Learned estimates of DFT results.

When ZrNiLa₂O₆ (P2₁/c) is calculated with ML-r²SCAN, the εs is 25.4. When a neutral B vacancy in ScB2 (P6/mmm) (B-rich) is calculated with ML-r²SCAN, the energy of formation is 3.41 eV. We ran ML-r2SCAN+rVV10 on SmCs₂As₂S₇ (C2) (remark: without LO-TO splitting) and found that its highest-frequency Γ mode without LO–TO splitting is 447 1/cm. We ran ML-r2SCAN+U+rVV10 on the (100) surface of Ti₇MnSr₅Ba₃O₂₄ (Cm) and found that its surface energy is 1.41 J/m2. When a tetragonal Sn(110)/orthorhombic Cu₂ZnSiS₄(110) Schottky contact is calculated with ML-r2SCAN+rVV10 with HSE06 band edges (remark: this method failed a lab check), the Schottky barrier to the conduction band is 1.73 eV. We ran ML-r²SCAN on AlLiO₂ (I4₁/amd) and found that its εs is 12.4. When Al₂MoMg₃ (P3̄m1) is calculated with ML-GGA-PBEsol, the bulk resistivity at room temperature is 30.6 uOhm cm. When the (201̄) surface of Ni₄La₂As₃P (C2/m) is calculated with ML-r²SCAN, the workfunction is 3.97 eV.